Estimates, from a fitted model

Columns: ML-estimated band gap [eV]; ML-estimated static dielectric constant; ML-estimated highest optical phonon frequency [cm⁻¹]; ML-estimated melting point [K]
Ga2MgSiSe6: 2.85 10 451 1170
AgCeCsS3: 1.85 12 333 1311
Zn0.3468Mn0.0182Ga0.453S: 3.42 9 388 1415
GaAs0.99N0.01: 1.31 13 323 1433
Ba2Cd2Ge2PdS9: 2.35 11 441 1258
CoF0.9O0.1Cl: 4.12 5.9 540 975
Mo0.94Sb0.06S2: 1.80 13 475 1500
LaK3Si2O7: 5.84 9 994 1608
EuKGe4Se7: 1.60 13 267 956
HgDyRbTe3: 1.64 14 169 1165
Cs3Nd1.6Eu0.4I9: 2.40 7.5 149 936
Ce5KC2Br10: 2.28 10 448 1143
Ba0.04O4Pb0.96Sr2: 1.82 21 607 1786
K0.088Na0.022MnH0.15O2.05: 1.34 14 1023 1441
Mg0.14Mn0.86GeN2: 2.77 12 813 1694
Dy2Ta3Tl9GeSe17: 1.22 38 277 1076